These calculated values have been blurred a little, so none is exact

approximate DFT-HSE06 gives a pair made of niobium on the hafnium site and interstitial oxygen in baddeleyite-type hafnium dioxide a binding energy (positive if they attract) (Fermi level at mid-gap) of 1.09 eV.
approximate DFT-HSE06 gives Ge on Si's site next to vanadium (V, which isn't a vacancy) on Si's site in 4H-SiC (P63mc) a transition level above valence band (0/-1) of 1.85 eV.